Machine-learning estimates, not calculations

When a single H interstitial and an extra F atom between lattice sites on neighbouring sites in diamond cubic Si [Fd-3m] is calculated with ML-predicted HSE06, the binding energy evaluated at the valence band's top is -0.03 eV. We ran ML-estimated HSE06 on aluminum substituting for germanium paired with tungsten at a germanium site in diamond-cubic Ge [Fd-3m] and found that its binding energy (positive if they attract) (between neutral defects) is 1.09 eV. We ran ML-predicted HSE on vanadium (V, which isn't a vacancy) on Si's site next to interstitial Mn in 4H-SiC [P63mc] and found that its E_b (energy released on pairing) for neutral pair from neutral constituents is 1.76 eV. We ran estimated HSE06 on an extra Li atom between lattice sites paired with Y occupying one W site at nearest-neighbour distance in bulk 2H-WS2 and found that its binding energy (positive if they attract) (Fermi level at the conduction band's bottom) is 1.01 eV. We ran ML-estimated HSE06 on the In_B-N_B complex in bulk hexagonal BN and found that its pair binding energy (In_B(0) + N_B(+1) → In_B–N_B(+1)) is 0.96 eV. We ran ML-estimated HSE06 on Ga on the O sublattice in the first coordination shell of interstitial K in HfZrO4 [Pc] (an ordered alloy) and found that its E_B (neutral) is 2.8 eV. We ran surrogate HSE06 on the Mg_Ti-Si_O pair in tetragonal SrTiO3 [I4/mcm] and found that its neutral-state association energy is 3.85 eV. When N on the O sublattice and the Cu interstitial side by side in θ-Al2O3 is calculated with ML-estimated HSE06, the binding energy of the neutral pair is 4.87 eV. When Zn on Ga's site next to interstitial N in β-Ga2O3 is calculated with estimated HSE06, the binding energy, neutral complex from neutral partners is 2.15 eV. When the C_La-Cl_i complex in hexagonal La2O3 is calculated with ML-estimated HSE06, the defect-pair binding energy for C_La(+1) + Cl_i(0) → C_La–Cl_i(+1) is 1.29 eV. We ran ML-predicted HSE06 on H at an interstitial site next to the Sb_Zn substitutional defect in zinc-blende ZnSe and found that its charge-conserving binding energy for Sb_Zn(+1) + H_i(-1) → Sb_Zn–H_i(0) is 1 eV. When a single Ca atom replacing Sn as a nearest neighbour of the Cd_Sn substitutional defect in tetragonal rutile SnO2 is calculated with ML-predicted HSE06, the binding energy (attraction positive) for Ca_Sn(-2) + Cd_Sn(-1) → Ca_Sn–Cd_Sn(-3) is -0.23 eV.